Properties predicted by machine learning for possibly hypothetical materials.

| Crystal | Symmetry | Functional | Static dielectric constant |
|---|---|---|---|
| Bi(CO3)F | Amm2, No. 38 | ML-r2SCAN | 30.4 |
| Cs2Ca2(SO4)3 | P213, No. 198 | ML-HSE06 | 6.9 |
| magnesium zinc technetium oxide (Mg3Zn4Tc2O14) | P-1, No. 2 | ML-r2SCAN | 16.4 |
| magnesium cadmium nickel oxide (Mg14CdNiO16) | Pmmm, No. 47 | ML-r2SCAN | 11.1 |
| Sc2Si2O7 | Fd-3m, No. 227 | ML-r2SCAN | 21.3 |
| barium tungsten oxide (BaWO4) | P21/c, No. 14 | ML-r2SCAN | 16.3 |
| NdFO | Fd-3m, No. 227 | ML-r2SCAN | 12.6 |
| CaZn2(BO3)2 | P-3 | ML-r²SCAN+U and HSE06 | 7.6 |
| Mg2Cd3SeO4 | I-4m2, No. 119 | ML-r2SCAN | 9.6 |
| cobalt gold iodide (CoAu2I9) | C2/m, No. 12 | ML-r²SCAN+U and HSE06 | 11.5 |
| Ba3GeAs4 | Pnma, No. 62 | ML-r²SCAN and r²SCAN+rVV10 | 19.0 |
| cesium chromium oxide (CsCr3O8) | Pnma, No. 62 | ML-r²SCAN+U, with HSE06's ε∞ | 7.4 |
| Ba4Lu6Ni5Se2O24 | P-1 | ML-r²SCAN+U and HSE06 | 15.4 |
| LiHfTi2MoO8 | Cmcm | ML-r²SCAN+U and HSE06 | 20.9 |
| Sr2InSbO6 | C2/m, No. 12 | ML-r2SCAN | 15.9 |
| cesium potassium rhodium fluoride (Cs2KRhF6) | Immm, No. 71 | ML-r²SCAN+U and HSE06 | 6.08 |